Within ML-r2SCAN, Al3Si8NiPt3Rh (Pmm2) is found to have a r.m.s. Fermi speed of 7.67 ×10⁵ m/s.

orthorhombic Hf2ZrAl2Fe (Pbam) was studied in ML-r2SCAN, where its r.m.s. Fermi speed equals 2.27 ×10⁵ m/s.

Within ML-r2SCAN, orthorhombic Hf4TcN2 (Cmcm) is found to have a r.m.s. Fermi speed of 3.97 ×10⁵ m/s.

Within ML-r²SCAN+rVV10, orthorhombic Ba2Sc2P3PdRh5 (Pmma) is found to have a r.m.s. Fermi speed of 3.52 ×10⁵ m/s.

Within ML-r2SCAN, tetragonal Ti4NbN5 (I4/mmm) is found to have a r.m.s. Fermi speed of 7.00 ×10⁵ m/s.

LaAg4Au2 (P42/mnm) was studied in ML-r2SCAN, where its r.m.s. Fermi speed equals 6.24 ×10⁵ m/s.

La5YGa4Ni2Pd6 (Fmmm) was studied in ML-r2SCAN, where its r.m.s. Fermi speed equals 3.41 ×10⁵ m/s.

Within ML-r2SCAN, tetragonal BaNi4Al8 (I4/mmm) is found to have a r.m.s. Fermi speed of 5.06 ×10⁵ m/s.

Mn3AuPt (Pm-3m) was studied in ML-r2SCAN, where its r.m.s. Fermi speed equals 5.75 ×10⁵ m/s.

monoclinic Ti2Pd4In3 (C2/m) was studied in ML-r2SCAN, where its r.m.s. Fermi speed equals 2.92 ×10⁵ m/s.

tetragonal ScMn2La9 (P4/mmm) was studied in ML-r2SCAN, where its r.m.s. Fermi speed equals 2.45 ×10⁵ m/s.

Ga2IrRh3W6 (P4/mmm) was studied in ML-r2SCAN, where its r.m.s. Fermi speed equals 5.55 ×10⁵ m/s.

monoclinic Al4Hf3Sn (Pc) was studied in ML-r2SCAN, where its r.m.s. Fermi speed equals 4.50 ×10⁵ m/s.

Within ML-r2SCAN, orthorhombic La2Nb2AsS4O4 (Cccm) is found to have a r.m.s. Fermi speed of 4.61 ×10⁵ m/s.

Within ML-r2SCAN, orthorhombic LiGa (Cmcm) is found to have a r.m.s. Fermi speed of 8.8 ×10⁵ m/s.

Within ML-r2SCAN, hexagonal Cu8RhZn3 (P63mc) is found to have a r.m.s. Fermi speed of 5.95 ×10⁵ m/s.

orthorhombic YScSiS (Cmcm) was studied in ML-r²SCAN+rVV10, where its r.m.s. Fermi speed equals 4.08 ×10⁵ m/s.

cubic Mn3Sn2Sb18 (Fd-3m) was studied in ML-r2SCAN, where its r.m.s. Fermi speed equals 3.83 ×10⁵ m/s.

orthorhombic Y3Ru4P4 (Immm) was studied in ML-r2SCAN, where its r.m.s. Fermi speed equals 3.21 ×10⁵ m/s.

Within ML-r2SCAN, Sr3Ti2ZnNi3Ru3 (P-1) is found to have a r.m.s. Fermi speed of 2.70 ×10⁵ m/s.

tetragonal Pt5CdGa (P4/mmm) was studied in ML-r2SCAN, where its r.m.s. Fermi speed equals 5.34 ×10⁵ m/s.

Mg4PdPt3 (R-3m) was studied in ML-r2SCAN, where its r.m.s. Fermi speed equals 8.3 ×10⁵ m/s.

trigonal Mg15Al4In3Ni3Pt19 (P3m1) was studied in ML-r2SCAN, where its r.m.s. Fermi speed equals 5.93 ×10⁵ m/s.

Within ML-r2SCAN, tetragonal MnCu5Zn4 (P4/mmm) is found to have a r.m.s. Fermi speed of 9.6 ×10⁵ m/s.

Pt5Zn2Se (Fmm2) was studied in ML-r2SCAN, where its r.m.s. Fermi speed equals 3.69 ×10⁵ m/s.

Within ML-r2SCAN, WMn2Pt5 (Cmmm) is found to have a r.m.s. Fermi speed of 3.53 ×10⁵ m/s.

Within ML-r2SCAN, tetragonal Fe2TcB2Mo (P4mm) is found to have a r.m.s. Fermi speed of 2.96 ×10⁵ m/s.

monoclinic La2Ga2Si3 (C2/m) was studied in ML-r2SCAN, where its r.m.s. Fermi speed equals 4.56 ×10⁵ m/s.

rhombohedral La2RhW3 (R-3m) was studied in ML-r2SCAN, where its r.m.s. Fermi speed equals 4.19 ×10⁵ m/s.

Within ML-r2SCAN, monoclinic Ca2MgPtO6 (P21/c) is found to have a r.m.s. Fermi speed of 1.46 ×10⁵ m/s.

Mg2PtAl6 (P-3m1) was studied in ML-r2SCAN, where its r.m.s. Fermi speed equals 7.68 ×10⁵ m/s.

Within ML-r2SCAN, orthorhombic MgPd2Tl3 (Cmcm) is found to have a r.m.s. Fermi speed of 7.13 ×10⁵ m/s.